# ML estimates for known or invented materials (not first-principles results)

Within ML-HSE06 hybrid DFT, tetragonal TlYCu₂F₈ [#87] is found to have a predicted VBM–CBM gap of 3.78 eV. orthorhombic ZnSn₃PO₅F₃ [#29] was studied in ML-HSE06 hybrid DFT, where its predicted VBM–CBM gap equals 4.19 eV. Within ML-HSE06 hybrid DFT, Te24P4H30N2O13 [C2/m] is found to have a predicted VBM–CBM gap of 1.02 eV. Within ML-HSE06 hybrid DFT, tetragonal PtGaGe₂Zn₄ [#82] is found to have a predicted VBM–CBM gap of 0.00 eV. orthorhombic BiBCrO₆ [#40] was studied in ML-HSE06 hybrid DFT, where its predicted VBM–CBM gap equals 2.74 eV. BiCd3AlO6 [R3m] was studied in ML-HSE06 hybrid DFT, where its predicted VBM–CBM gap equals 1.38 eV. Within ML-HSE06 hybrid DFT, orthorhombic K₃GdSc₂Hg₃Cl₁₈ [#39] is found to have a predicted VBM–CBM gap of 4.15 eV. orthorhombic Ca₂VO₄Br [#57] was studied in ML-DD-r2SCANH with spin-orbit coupling, where its predicted VBM–CBM gap equals 5.82 eV. Hg3Zn8SnTe12 [P1] was studied in ML-HSEsol, where its predicted VBM–CBM gap equals 0.96 eV. Within ML-HSE06 hybrid DFT, Bi2TeIrW2O12 [P2/c] is found to have a predicted VBM–CBM gap of 1.36 eV. monoclinic AlGeSe₃ [#5] was studied in ML-DD-r2SCANH with spin-orbit coupling, where its predicted VBM–CBM gap equals 2.51 eV. Within ML-HSE06 hybrid DFT, orthorhombic Cu₉GeRh₆O₂₄ [#25] is found to have a predicted VBM–CBM gap of 0.00 eV. Within ML-HSE06 hybrid DFT, orthorhombic LiCu₂PS₄ [#31] is found to have a predicted VBM–CBM gap of 2.77 eV. Within ML-HSE06 hybrid DFT, monoclinic LiMnV₂Br₁₂ [#12] is found to have a predicted VBM–CBM gap of 0.32 eV. Within ML-HSE06 hybrid DFT, triclinic C₁₆H₁₄N₄ [#2] is found to have a predicted VBM–CBM gap of 3.35 eV. Within ML-DD-r2SCANH with spin-orbit coupling, tetragonal Gd₃Nb₃CuAgO₁₁ [#100] is found to have a predicted VBM–CBM gap of 1.37 eV.